Neural-network predictions for known or invented materials.

Crystal	Symmetry	Case	Theory	Remark	Result
zirconium magnesium nitride ZrMg3N4	#221	(111) facet	an ML model of the study of adsorption in HSE06 (starting from r2SCAN+rVV10's structures)	-	energy of adsorption of CO from the Heyd–Scuseria–Ernzerhof (HSE06) functional -1.94 eV
titanium copper oxide TiCuO3	#57	titanium vacancy diffusion, ion charge: 3, path: the easiest	ML-r2SCAN on a learned potential's paths	-	diffusion energy barrier 2.07 eV
NbHfPd2Al4	Amm2	-	ML-r2SCAN meta-GGA	-	incompressibility 152 GPa
amorphous Ge41Se25S24In10	-	-	ML-r2SCAN meta-GGA	a learned potential made the glass	static relative permittivity 22.2
GeFe5O8(001) slab	#119	-	ML-RPBE	-	Ead of H using RPBE -0.51 eV
calcium iridium platinum germanide CaIrPtGe2	#119	-	ML-r2SCAN meta-GGA	-	estimated band gap 0.00 eV
BaZrO3/Ba0.5Sr0.5GeO3 on PrScO3(001)	-	-	an ML model of a dielectric-dependent hybrid + spin-orbit coupling	this method failed a lab check	conduction band step from BaZrO3 to Ba0.5Sr0.5GeO3 -2.99 eV
ReBO3	#14	-	ML-HSE06 hybrid DFT	without LO-TO splitting	ω_max(Γ) 1348 cm⁻¹
amorphous Se72Sb16As12	-	-	ML-r2SCAN+D3	a learned potential made the glass	formation energy E_f -0.03 eV per atom
Nb6RhIr intermetallic	#200	-	ML-r2SCAN meta-GGA	-	G-modulus 103 GPa
lithium barium iron silicide Li2BaFeSi	#129	-	ML-r2SCAN meta-GGA	-	E_form -0.14 eV per atom
La3Zr3AgPd	Cmcm	Pd and La on each other's sites, charge: 0	ML-r2SCAN meta-GGA	-	energy required to interchange two atoms on nearby lattice sites 1.60 eV